Estimated by a model fitted to DFT

compound, theory, remark, work of separation [J/m2]
Cmcm TiSi2(010) on Pnma Co2Si(101), estimated r2SCAN+rVV10, -, 4.55
NbAs(101) deposited on Pt5Se4(001), estimated r2SCAN+rVV10, -, 1.56
Pb(110) deposited on LuNbO4(010), estimated r2SCAN+rVV10, this method failed a lab check: work of separation, 0.36
CsICl2(01-12) deposited on ZnSiAs2(101), estimated r2SCAN+rVV10, -, 0.47
Fm-3m CaF2(110) on Fm-3m Cs2PbCl6(110), estimated r2SCAN+rVV10, -, 0.19
PaIr3(111) deposited on SnNb2O6(100), estimated r2SCAN+rVV10, this method failed a lab check: work of separation, 2.24
CaGe2O5(010) deposited on KErS2(0001), estimated r2SCAN+rVV10, -, 0.4
Pm-3m TiIr3(111) on Fm-3m PbTe(111), estimated r2SCAN+rVV10, this method failed a lab check: work of separation, 1.8